| Compound | Method | Remark | Hole barrier from the first layer into the second [eV] |
|---|---|---|---|
| InAlP (In fraction 0.0625)/InGaAs (In fraction 0.4375) heterostructure (substrate: GaAs(001)) | ML-HSE06+SOC | this method failed a lab check | -1.03 |
| AlGaSb (Al fraction 0.875)/In0.0625Al0.25Ga0.6875As0.1875Sb0.8125 heterostructure (substrate: AlSb(001)) | ML-HSE06+SOC | this method failed a lab check | -0.29 |
| In0.1875Al0.8125As0.6875Sb0.3125/Al0.5Ga0.5As0.4375Sb0.5625 heterostructure (substrate: AlAs0.25Sb0.75(001)) | ML-HSE06+SOC | this method failed a lab check | -0.26 |
| ZnO/Al0.875Ga0.125N on GaN(0001) | ML-HSE06+SOC | this method failed a lab check | 0.58 |
| GaSb/Al0.25Ga0.75As0.5625Sb0.4375 on GaP(001) | ML-HSE06+SOC | this method failed a lab check | 0.70 |
| In0.25Ga0.75As0.0625Sb0.9375/In0.1875Al0.8125As0.1875Sb0.8125 heterostructure (substrate: GaSb(001)) | ML-HSE06+SOC | this method failed a lab check | 0.47 |
| SiSn (Sn fraction 0.125)/SiGe (Ge fraction 0.96875) heterostructure (substrate: Si0.25Ge0.75(001)) | ML-HSE06+SOC | this method failed a lab check | -0.47 |
| Zn0.8125Cd0.1875Se0.3125Te0.6875/AlGaSb (Al fraction 0.0625) heterostructure (substrate: InP(001)) | ML-HSE06+SOC | this method failed a lab check | -0.98 |